Estimates for ideal, clean interfaces

Q: What does surrogate r2SCAN+rVV10 give for a film of hcp Os(0001) on monoclinic InTaO4(010) (remark: this method failed a lab check: work of separation)?
A: The work of separation is 1.8 J/m².

Q: What does surrogate r2SCAN+rVV10 give for a film of tetragonal SnO2(101) on tetragonal AgInSe2(101)?
A: The work of separation is 0.79 J/m².

Task: estimate the surrogate r2SCAN+rVV10 result for P213 CoSi(100) on Pm-3n Cr3Si(100).
Answer: work of separation 4.7 J/m²

Q: What does surrogate r2SCAN+rVV10 give for a film of trigonal GeO2(10-10) on rhombohedral CaPtF6(01-12)?
A: The work of separation is 1.49 J/m².